Estimates, from a fitted model

# ML-estimated C44 [gigapascals]; ML-estimated heat of formation [eV/atom]; ML-estimated atomic volume [Å³]; ML-estimated volume modulus [GPa]
CsZnF3 = 22.3, -2.86, 17.15, 43
Sn0.9628Ge0.0196Te [Fm-3m] = 15.4, -0.30, 31.6, 38
BaLi0.7Rb0.3F3 = 35.5, -3.78, 14.66, 62
TbGe3N5 = 79, -0.60, 12.76, 150
MnNi0.18Nb0.82O3 = 54, -2.49, 11.40, 160
Hf3Mg2SiGe3 = 72, -0.60, 18.16, 110
LuVFe2B2N2 = 120, -0.87, 9.90, 210
Zn0.74Fe0.18Mg0.08Al1.96Mo0.04O4 [Fd-3m] = 144, -3.03, 9.56, 210